Estimates, from a fitted model

ML-estimated volume per atom [Å³]
C4InKO4 15.1
Nd6PdSb2 29
Ba5Cd2O2Ru4 26
H2N3RbS4Y4 19.3
KLaNiWO6 12.6
Fe5KO8 11.9
CsH4K2LiO6S2 15.1
SnHI 28
As9Cs4Se9 32
Ba8Bi6Te12Se4S 36
LaMn0.8Ti0.2O3 12.3
tetragonal BaF12K2 (P-4m2) 16.6
Ag2Li2Na2Se3 21
CCo2HoN2 10.8
cubic Cr3Fe4O12Tb (Im-3) 10.2
As4Cu3O16Sr3 13.9
RbAg3SiH6OF5 (Pnma) 12.5
CsO4Te6 25
AgC2Cl2F6O2Zr 16.9
Y0.4Gd0.6S1.01O0.015 21
As2H8Ni3O12 9.1
orthorhombic FMoNa2O4P (Pbcn) 13.5
AgNa4SnAs3 25
AgCl0.8I0.2 24
Dy2MgO5Pb 13.8
Ag4Lu2Sb3O12 13.2
CGeMg2O4 12.6
Cs2Ba2W3O12 17.9
Co2Mg3Ti 16.6
Yb0.95Sr0.05Ga2 (P63/mmc) 21
C4FeNO10 14.6
F6Fe2H2Hf2S 13.7